## orthorhombic Sr2CaP2 (Ibam, No. 72)
ML-DD-r²SCANH with spin-orbit coupling results
predicted VBM–CBM gap: 2.1 eV

## triclinic Fr3Rb3BaO4 (P1, No. 1)
ML-HSE06 results
predicted VBM–CBM gap: 2.0 eV

## CsGa(SO3)2 (C2/m)
ML-HSE06 results
predicted VBM–CBM gap: 5.8 eV

## tetragonal CaTa3Al2Se10 (I-4m2, No. 119)
ML-HSE06+D3 results
predicted VBM–CBM gap: 0.1 eV

## Tl2Ag2NpSe4 (C2/m)
ML-HSE06 results
predicted VBM–CBM gap: 1.3 eV

## monoclinic C14H10CoN6O4 (Cc, No. 9)
ML-HSE06 results
predicted VBM–CBM gap: 3.5 eV

## triclinic SbOCl2 (P-1, No. 2)
ML-HSE06+D3 results
predicted VBM–CBM gap: 2.9 eV

## rhombohedral LiMg3SbO6 (R-3c, No. 167)
ML-GW (G₀W₀@r²SCAN) results
predicted VBM–CBM gap: 6.4 eV

## monoclinic Sc2V3InBr18 (C2/c, No. 15)
ML-HSE06 results
predicted VBM–CBM gap: 2.4 eV

## hexagonal Nd3MnBi5 (P63/mcm, No. 193)
ML-HSE06 results
remark: 4f levels left out
predicted VBM–CBM gap: 0.0 eV

## orthorhombic GaBS2 (Pmc21, No. 26)
ML-HSE06 results
predicted VBM–CBM gap: 1.8 eV

## tetragonal Ba2Ag4SbAs3 (P-4m2, No. 115)
ML-HSE06 results
predicted VBM–CBM gap: 0.0 eV

## rhombohedral Ba12LiAg2Sb3Te9 (R3m, No. 160)
ML-DD-RSH-CAM with spin-orbit coupling results
predicted VBM–CBM gap: 1.5 eV

## monoclinic SrZr4Se8 (C2/m, No. 12)
ML-HSE06 results
predicted VBM–CBM gap: 0.0 eV

## trigonal Ra3MgNb2O9 (P-3m1, No. 164)
ML-HSE06 results
predicted VBM–CBM gap: 4.3 eV

## monoclinic Cu2CdB2Te6 (P21/c, No. 14)
ML-HSE06 results
predicted VBM–CBM gap: 0.7 eV

## orthorhombic KScP2S6 (Fdd2, No. 43)
ML-HSE06 results
predicted VBM–CBM gap: 3.7 eV

## cubic PrAcGa2O6 (Fm-3m, No. 225)
ML-HSE06 results
remark: 4f levels left out
predicted VBM–CBM gap: 5.0 eV

## monoclinic AlNSBr3 (P21/c, No. 14)
ML-HSE06 results
predicted VBM–CBM gap: 3.0 eV

## Ca4SeS3 (P4/mmm)
ML-HSE06 results
predicted VBM–CBM gap: 3.2 eV

## tetragonal CuGeAuBAs4 (P4/mmm, No. 123)
ML-HSE06 results
predicted VBM–CBM gap: 0.0 eV

## CsCr3S5 (C2/m)
ML-HSE06 results
predicted VBM–CBM gap: 2.1 eV

## orthorhombic Ba3TiP4 (Pnma, No. 62)
ML-HSE06 results
predicted VBM–CBM gap: 1.3 eV

## orthorhombic RbTlSnTeS2 (Pnma, No. 62)
ML-DD-r²SCANH with spin-orbit coupling results
predicted VBM–CBM gap: 2.2 eV